Surrogate-model predictions

Task: estimate the ML-r²SCAN+rVV10 result for the Pm-3m nickel monoaluminide (110)/I4/mmm Sr4As2O(001) interface (remark: this method failed a lab check: work of separation).
Answer: work of separation 0.97 J/m²